| Crystal | Space group | Case | Theory | Remark | Result |
|---|---|---|---|---|---|
| AgLa₂PO₂ | P3m1, No. 156 | - | ML-DFT-HSE06 | - | low-frequency dielectric constant 26 |
| FeVZr₄HfPuSi₆(010) slab | Pna2₁, No. 33 | - | ML-DFT-r2SCAN | - | E_vac − E_F 4.4 eV |
| Ru4SeS7 | R3 | (11-23) surface | ML-DFT-r2SCAN | - | surface energy 1.4 J/m2 |
| Cd₂Cs₄GePTe₈ | Cc, No. 9 | - | ML-r2SCAN+rVV10 | - | formation energy from the elements -0.7 eV/atom |
| CuAl₄AsS₃(10-16) slab | P6₃/mmc, No. 194 | - | ML-DFT-r2SCAN | - | surface energy 0.7 J/m2 |
| crystalline Nb₃Mo on an amorphous ZrO₂ substrate | - | - | ML-DFT-r2SCAN | a learned potential made the glass | ideal work of separation with unrelaxed surfaces 3.2 J/m2 |
| Fe₂Ni₆O₉ | P-31m, No. 162 | - | ML-r2SCAN+U | - | compression modulus 192 GPa |
| Co₅CrP(001) slab | P4/mmm, No. 123 | - | ML-DFT-r2SCAN | - | E_vac − E_F 5.0 eV |
| MoFe6Ga | P-6m2 | - | ML-DFT-r2SCAN | - | shear modulus G 71 GPa |
| ordered Sc₀.₁₂₅Al₀.₈₇₅N | Cm, No. 8 | C_N | ML-r2SCAN with HSE06 band edges | further charges may be stable | charge-state transition level (0/−) referenced to the VBM 2.0 eV |
| Si₀.₇₈Sn₀.₂₂O₂ glass | - | - | ML-r2SCAN with HSE06's shift | a learned potential made the glass; this method failed a lab check | predicted Tauc gap 4.6 eV |
| PdY4Zn | P4/mmm | - | ML-DFT-r2SCAN | - | plasma frequency 2.8 eV |
| LaRh₃/H-terminated diamond(111) interface | - | - | ML-DFT-r2SCAN | - | interface energy per unit area 0.0 J/m2 |
| Al0.9375Ga0.0625As0.3125P0.25Sb0.4375/Ge on Si0.75Ge0.25(001) | - | - | ML-HSE06+SOC | this method failed a lab check | VBO (first layer − the second layer) -0.6 eV |
| InMg₂AgS₄(010) slab | Cm, No. 8 | from the bulk band edges | ML-r2SCAN+rVV10 | - | IP 5.5 eV |
| LiNiSbO4 | Imma | - | ML-HSE06, on the structure from r2SCAN+U | - | clamped-ion dielectric permittivity ε(∞) 3.5 |
| Pb₆Mn₂YCa₉C₈ | R3, No. 146 | - | ML-DFT-r2SCAN | - | shear modulus G 27 GPa |
| In0.625Al0.375P/Al0.875Ga0.125As on In0.4375Al0.5625As(001) | - | - | ML-HSE06+SOC | this method failed a lab check | VBO (first layer − the second layer) -0.2 eV |
| CuScS2 | P3m1 | Hf on Sc's site, in the growth that favours it most | ML-r2SCAN with HSE06 band edges | further charges may be stable | midgap formation energy 0.3 eV |
| C₈H₁₈BrNO₂SMg | P-1, No. 2 | - | ML-r2SCAN+rVV10 | - | hole effective mass 11 m₀ |
| SrTa2O6 | Pnma | Sr and Ta on each other's sites, charge: 0 | ML-DFT-r2SCAN | - | antisite pair formation energy (nearby sites) 5.6 eV |
| V5Al2 | C2/m | (112) surface | ML-DFT-r2SCAN | - | E_ads(H) from r2SCAN -1.2 eV |
| Ru | P63/mmc | dilute As solute | ML-DFT-r2SCAN | - | solution enthalpy referenced to the pure solute element 0.7 eV |
| Si₂As₃₈Au₈C | P4₁, No. 76 | - | ML-DFT-r2SCAN | - | predicted electronic band gap 0.2 eV |